Surrogate-model predictions

Calculations on L10 NbIr(100) grown on rhombohedral BiI3(0001) with ML-predicted r2SCAN+rVV10 (remark: this method failed a lab check: work of separation) yield a W_sep of 1.25 J m-2. Calculations on fcc Cu(111) grown on cubic LaNi2(100) with ML-predicted r2SCAN+rVV10 yield a W_sep of 2.98 J m-2. With ML-predicted r2SCAN+rVV10, we obtain for cubic Pd13Te3(111) grown on hexagonal CdSe(0001)B (remark: this method failed a lab check: work of separation) a W_sep of 1.85 J m-2. With ML-predicted r2SCAN+rVV10, we obtain for Cmcm BaPd(111) on P-3m1 HfS2(0001) (remark: this method failed a lab check: work of separation) a W_sep of 1.04 J m-2. Calculations on tetragonal ZnCN2(110) grown on monoclinic NdCuS2(001) with ML-predicted r2SCAN+rVV10 yield a W_sep of 0.67 J m-2. With ML-predicted r2SCAN+rVV10, we obtain for fcc Rh(110) grown on pyrite-type CuS2(100) a W_sep of 2.83 J m-2. With ML-predicted r2SCAN+rVV10, we obtain for orthorhombic LaRh(010) grown on cubic Li3Sb(100) (remark: this method failed a lab check: work of separation) a W_sep of 1.15 J m-2. With ML-predicted r2SCAN+rVV10, we obtain for L12 CuAu3(110) grown on fcc Pt(110) a W_sep of 4.12 J m-2. Calculations on orthorhombic CaCl2(110) grown on tetragonal Cu2HgGeS4(001) with ML-predicted r2SCAN+rVV10 yield a W_sep of 0.32 J m-2. With ML-predicted r2SCAN+rVV10, we obtain for HfSi2(101) with an Ir(111) overlayer (remark: this method has passed no lab check, and failed one on pairs that react) a W_sep of 4.15 J m-2. With ML-predicted r2SCAN+rVV10, we obtain for α-Pt2Si(101) grown on tetragonal Y2BiO2(101) a W_sep of 1.57 J m-2. Calculations on β-Mo2N(001) grown on orthorhombic Zr3AlN(001) with ML-predicted r2SCAN+rVV10 yield a W_sep of 3.45 J m-2.